Machine-learning estimates, not calculations

compound; theory; remark; result
Cmcm Y₃Ge₄(001)/P3̄m1 La₂O₂Se(0001) junction; ML-predicted r²SCAN+rVV10; this method failed a lab check: work of separation; work of separation per unit area 1.24 J/m2
Pbca PdSe₂(001)/P6₃/mmc WSe₂(0001) junction; ML-predicted r²SCAN+rVV10; -; work of separation per unit area 0.35 J/m2
F4̄3m GaN(100)/I4/mmm SnF₄(001) junction; ML-predicted r²SCAN+rVV10; -; work of separation per unit area 0.86 J/m2
CuAu(101)/LiNbO₃(112̄0) (lithium niobate type); ML-predicted r²SCAN+rVV10; this method failed a lab check: a work of adhesion's change between two substrates; interface separation energy 1.05 J/m2
Fm3̄m Al(111)/Fm3̄m LuS(100) junction; ML-predicted r²SCAN+rVV10; -; work of separation per unit area 1.3 J/m2
P6₃/m Nb₃S₄(112̄0)/I4/mmm HfH₂(101) junction; ML-predicted r²SCAN+rVV10; -; work of separation per unit area 1.47 J/m2
I4/mcm Mo₂B(211)/Fm3̄m Rh(110) junction; ML-predicted r²SCAN+rVV10; -; work of separation per unit area 5.36 J/m2
Fd3̄m ZrMo₂(100)/P6₃/mmc Sr(0001) junction; ML-predicted r²SCAN+rVV10; -; work of separation per unit area 2.06 J/m2